{"formula": "Hg₂AgBS₄", "sg": "I4/mmm", "case": "pair of Ag_B and B_Ag antisite defects, charge: 0", "xc": "ML-r2SCAN+rVV10", "E_f (close antisite pair) [eV]": 1.77}
{"formula": "Mn₂Si", "sg": "Pnma", "case": "pair of Mn_Si and Si_Mn antisite defects, charge: 0", "xc": "ML-DFT-r2SCAN", "E_f (close antisite pair) [eV]": 1.99}